Estimates for ideal, clean interfaces

cubic V3Ge(110) on L21 Co2MnGe(110); estimated r²SCAN+rVV10; separation work 5.05 J/m²
orthorhombic Hf3AlN(010) on cubic PdCu3(110); estimated r²SCAN+rVV10; separation work 4.49 J/m²